Estimated by a model fitted to DFT

Within ML-predicted HSE06, C on N's site next to Ga on N's site in wurtzite GaN [P63mc] (remark: shallow levels aren't counted) is found to have a (-1/-2) defect level above the top of the valence band of 3.18 eV. Re migration by the vacancy mechanism in Ga2O3 [C2/m] (β-phase, on Ga's site, paired with a vacancy of Ga, charge +1) was studied in estimated r²SCAN, where its migration barrier equals 3.01 eV. P migration by the interstitial mechanism in Ge [Fd-3m] (diamond-cubic, charge -1) was studied in ML-estimated HSE06, where its migration barrier equals 0.67 eV. The complex formed by bromine at the oxygen position and germanium at the zinc position in indium gallium zinc oxide (InGaZnO4) [P2/m, #10] (an ordered alloy) was studied in ML-HSE06 (remark: shallow levels aren't counted), where its (+3/+1) defect level above the top of the valence band equals 2.85 eV. Within estimated r²SCAN, the tungsten–vacancy pair moving on the gallium sublattice in gallium monophosphide (GaP) (charge state 0) is found to have a migration barrier of 2.43 eV. Within ML-predicted r²SCAN, Bi_i diffusion in α-quartz silicon(IV) oxide (charge state +3) is found to have a migration barrier of 0.53 eV. The complex formed by lithium in an interstitial position and a zirconium interstitial in baddeleyite (zirconium oxide) was studied in ML-predicted HSE06 (remark: shallow levels aren't counted), where its (+2/+1) defect level above the top of the valence band equals 4.19 eV. Within estimated HSE06, the complex formed by silver on a lattice site and antimony on a lattice site in elemental silicon (Si) (remark: shallow levels aren't counted) is found to have a (0/-1) defect level below the bottom of the conduction band of 0.35 eV. Within estimated HSE06, the complex formed by hafnium at the aluminum position and manganese at the aluminum position in aluminium nitride (AlN) is found to have a pairing energy (energy cost of separating the pair) for Hf_Al^• + Mn_Al′ → (Hf_Al–Mn_Al)^× of 0.75 eV. S migration by the interstitial mechanism in Sc2O3 [Ia-3] (bixbyite, charge +2) was studied in surrogate HSE06, where its migration barrier equals 1.67 eV. Within ML-predicted r²SCAN, Ru_i diffusion in monoclinic hafnium dioxide (charge state +2) is found to have a migration barrier of 3.8 eV. The complex formed by potassium at the hafnium position and a missing oxygen atom in hafnium zirconate (HfZrO4) [Pc, #7] (an ordered alloy) was studied in ML-estimated HSE06, where its pairing energy (energy cost of separating the pair) for K_Hf^× + v_O^•• → (K_Hf–v_O)^•• equals 1.52 eV. Within estimated r²SCAN, Fe_i diffusion in rhombohedral lanthanum aluminum oxide (charge state 0) is found to have a migration barrier of 1.13 eV. Cl on C's site next to N on C's site in 4H-SiC [P63mc] was studied in ML-estimated HSE06, where its pairing energy (energy cost of separating the pair) for Fermi energy at the conduction band edge equals 0.82 eV. Within ML-estimated HSE06, the complex formed by lithium at the silicon position and a silicon interstitial in β-trisilicon tetranitride (remark: shallow levels aren't counted) is found to have a (0/-1) defect level above the top of the valence band of 2.65 eV. Within ML-estimated HSE06, C migration by the interstitial mechanism in AlAs [F-43m] (zinc-blende, charge -1) is found to have a migration barrier of 1.08 eV. Ca on In's site next to Hf on In's site in bixbyite In2O3 [Ia-3] was studied in ML-predicted HSE06, where its pairing energy (energy cost of separating the pair) for neutral pair from neutral constituents equals 2.53 eV. As on O's site next to Nb on Ti's site in rutile TiO2 [P42/mnm] was studied in estimated HSE06 (remark: shallow levels aren't counted), where its (+6/+4) defect level below the bottom of the conduction band equals 1.64 eV. Na on Al's site next to Zr on Al's site in alpha-Al2O3 [R-3c] was studied in surrogate HSE06, where its pairing energy (energy cost of separating the pair) for Na_Al′′ + Zr_Al^× → (Na_Al–Zr_Al)′′ equals 0.29 eV. Within surrogate HSE06, Ga on Si's site next to Y on Ge's site in zinc-blende SiGe [F-43m] (an ordered alloy) is found to have a pairing energy (energy cost of separating the pair) for Fermi energy at mid-gap of -0.11 eV. The complex formed by selenium at the phosphorus position and beryllium in an interstitial position in indium monophosphide (InP) was studied in estimated HSE06 (remark: shallow levels aren't counted), where its (+3/+1) defect level above the top of the valence band equals 0.82 eV. Ca on Ge's site next to Si on Ge's site in α-quartz GeO2 [P3121] was studied in ML-HSE06 (remark: shallow levels aren't counted), where its (+1/0) defect level above the top of the valence band equals 1.01 eV. The complex formed by magnesium at the gallium position and nitrogen in an interstitial position in gallium monoarsenide (GaAs) was studied in ML-HSE06 (remark: shallow levels aren't counted), where its (-1/-2) defect level below the bottom of the conduction band equals 0.22 eV.